Estimates, from a fitted model

For each compound: ML-estimated average atomic volume [Å³]; ML-estimated highest optical phonon frequency [cm⁻¹]
SnH2CSO3: 12.97, 2834
Nd9H6WO3: 18.33, 792
H6AsICl6O3: 18.02, 2387
GaH10N2OF5: 8.08, 2812
Ba6Cr2Na2O17Te2 [P63/mmc]: 14.21, 756
SmGe2Au2: 19.62, 238
AlSbMn2O8: 9.85, 794
Rh2Nb: 14.88, 265
CrAgP1.8Se6F0.2: 23.3, 526
SbAgPbS2.99Se0.01: 24.0, 315
PtRhF5: 13.00, 599
LaSi4Ir4: 16.21, 476
Ti2Sr5O10: 13.94, 633
Hg2Pr [No. 74]: 24.9, 130
CdCrLiP2: 17.06, 424
Fe3YB4O12 [No. 155]: 9.82, 1295